Crystal, Space group, Theory, Result
MnMgTe2, Pmc21, ML-r2SCAN+rVV10 and r2SCAN, elastic stiffness C66 10.9 GPa
MgFeMo2PO8, C2/c, ML-r2SCAN+U, d(log moment)/d(log volume) 0.13